Estimates for ideal, clean interfaces

1. MoB2(01−12)–Pb(111) interface: estimated r2SCAN+rVV10 (remark: this method has passed no lab check, and failed one on pairs that react) work of separation 2 J m⁻²
2. Pm-3m YbPd(110) on Pm-3n Mo3Si(100): estimated r2SCAN+rVV10 work of separation 3.1 J m⁻²
3. Im-3m W(110) on top of Ccce AuSn4(010): estimated r2SCAN+rVV10 work of separation 2.8 J m⁻²
4. Ibam V6Si5(010) on top of Fm-3m RbI(100): estimated r2SCAN+rVV10 (remark: this method failed a lab check: work of separation) work of separation 0.4 J m⁻²
5. P63/mmc Zr(0001) on top of Fm-3m SrF2(110): estimated r2SCAN+rVV10 (remark: this method failed a lab check: work of separation) work of separation 0.8 J m⁻²
6. P21/c Co2Al9(101) on top of P63/mmc Ti2InN(0001): estimated r2SCAN+rVV10 work of separation 4.2 J m⁻²
7. Pm-3m LaSn3(110) on top of Fm-3m CaF2(110): estimated r2SCAN+rVV10 (remark: this method failed a lab check: work of separation) work of separation 0.7 J m⁻²
8. Im-3m Cr(110) on top of P4/mbm Mo3B2(100): estimated r2SCAN+rVV10 work of separation 4.6 J m⁻²
9. P63/mmc Ta4AlC3(0001) on Fd-3m LaRu2(100): estimated r2SCAN+rVV10 work of separation 4.1 J m⁻²
10. Fm-3m KI(100) on Fm-3m AgCl(100): estimated r2SCAN+rVV10 work of separation 0.4 J m⁻²
11. Pmmn TaNi3(010) on top of P63/mmc ScTe(10-10): estimated r2SCAN+rVV10 work of separation 2.3 J m⁻²
12. I-4 Ni3P(100) on top of R-3m NaRhO2(10-14): estimated r2SCAN+rVV10 (remark: this method failed a lab check: work of separation) work of separation 2 J m⁻²
13. Cu(001) on SiO2(0001) (quartz structure): estimated r2SCAN+rVV10 (remark: this method failed a lab check: a work of adhesion's change between two substrates) work of separation 0.4 J m⁻²
14. Pm-3m TiRu(110) on Pm-3m TmAu(100): estimated r2SCAN+rVV10 work of separation 3.4 J m⁻²
15. F-43m NiMnSb(110) on top of I4/mmm In(101): estimated r2SCAN+rVV10 work of separation 1.5 J m⁻²
16. Fd-3m Ge(110) on top of I-4 ZnIn2Se4(100): estimated r2SCAN+rVV10 work of separation 1 J m⁻²
17. Pnma Co2Si(100) on top of Pnma HfSi(210): estimated r2SCAN+rVV10 work of separation 4.2 J m⁻²
18. C2/c BiVO4(110) on top of C2/c LaNbO4(110): estimated r2SCAN+rVV10 work of separation 1.4 J m⁻²
19. P4/mmm TiAlN2(001) [rock salt (100)] on top of I-4 Ni3P(110): estimated r2SCAN+rVV10 work of separation 3.1 J m⁻²
20. P63/mmc AlTi4N3(0001) on Pm-3m ThTe(110): estimated r2SCAN+rVV10 work of separation 2.7 J m⁻²
21. Pnma Ir2Si(100) on top of Pnma SrCaSi(001): estimated r2SCAN+rVV10 (remark: this method failed a lab check: work of separation) work of separation 2.7 J m⁻²
22. P63/mmc Hf(0001) on top of 6H SiC(0001)B: estimated r2SCAN+rVV10 (remark: this method failed a lab check: work of separation) work of separation 5.9 J m⁻²
23. Pm-3m TmTl(111) on top of Fm-3m Rh2P(111): estimated r2SCAN+rVV10 work of separation 3 J m⁻²
24. R-3 In6WO12(12-3-1) on Fm-3m Ar(111): estimated r2SCAN+rVV10 work of separation 0.2 J m⁻²
25. SrMoO4(001)–Ce(001) interface: estimated r2SCAN+rVV10 (remark: this method failed a lab check: a work of adhesion's change between two substrates) work of separation 1.4 J m⁻²
26. Immm Ti3B4(001) on top of Pm-3m YMg(110): estimated r2SCAN+rVV10 work of separation 2.4 J m⁻²
27. I4/mcm Mo5Ge3(101) on top of P63/mmc Tc(0001): estimated r2SCAN+rVV10 work of separation 4.5 J m⁻²
28. I4/mmm In(101) on Imm2 Cu2GeTe3(010): estimated r2SCAN+rVV10 work of separation 0.6 J m⁻²
29. P42/mnm CrO2(110) on Cmcm VB(001): estimated r2SCAN+rVV10 work of separation 3.4 J m⁻²
30. I-42m Cu2CdSnS4(001) on top of Cmc21 Bi2SiO5(100): estimated r2SCAN+rVV10 work of separation 0.6 J m⁻²
31. Fm-3m DyH2(111) on top of C2/m Sr2Ru3O10(100): estimated r2SCAN+rVV10 work of separation 3.2 J m⁻²
32. Pnma ScAlO3(100) on top of Amm2 BaTiO3(010): estimated r2SCAN+rVV10 work of separation 1.6 J m⁻²